Estimates for ideal, clean interfaces

formula	functional	remark	interface separation energy [J/m^2]
hexagonal YSi₂(10-10)/cubic MgAl₂O₄(110) stack	ML-r²SCAN+rVV10	this method failed a lab check: work of separation	0.96
Pm-3m FeRh(100) on Cmcm CaAg(111)	ML-r²SCAN+rVV10	-	2.69